Rb3SbO3 [P213]; ML-r2SCAN+U; predicted VBM–CBM gap 3.64 eV
RbZnH3 [P-62m], Vac_Zn⁰, zinc-rich environment; ML-r2SCAN; formation energy 1.56 eV
P-6m2 MoP(0001) on P63/mmc MoSe2(0001); ML-r2SCAN+rVV10 (remark: this method failed a lab check); work of separation (WoS) 1.81 J m-2
Hg3AtS2 [Cc], H_i; an ML model of the study of a defect (r2SCAN+rVV10, against HSE06's band edges) (remark: further charges may be stable); defect formation energy for a midgap Fermi level, minimized over the allowed atomic chemical potentials 0.65 eV
4H SiC(0001)B covered by cubic RbH(110), coincidence cell 2; ML-r2SCAN+rVV10 (remark: this method failed a lab check); work of separation (WoS) 1.74 J m-2
ZnAl2S4 [I-4]; ML-r2SCANh (remark: without LO-TO splitting); highest Γ-point phonon frequency 459 cm⁻¹
Cs2Cu2PdXe2F22 [P21/c], (010) surface, from the bulk band edges; ML-HSE06; ionisation energy 9.95 eV
amorphous Zr49W42N9; ML-r2SCAN (remark: a learned potential made the glass); formation energy relative to the pure elements -0.03 eV per atom
Te [R-3m], isolated Al impurity; ML-r2SCAN+rVV10; enthalpy of dissolution of the solute from its elemental form -0.63 eV
P42/mnm NiF2(100) on F-43m ScPtSb(110), fit 2; ML-r2SCAN+rVV10 with HSE06 band edges; valence band offset Ev(NiF2) − Ev(ScPtSb) -3.91 eV
Cr2GeO4 [Fddd], (Cr_Ge + Ge_Cr) defect complex, charge: 0; ML-r2SCAN+U; close anti-site pair energy 3.04 eV
La6GaSi2 [Immm]; ML-r2SCAN; intraband plasma frequency 1.46 eV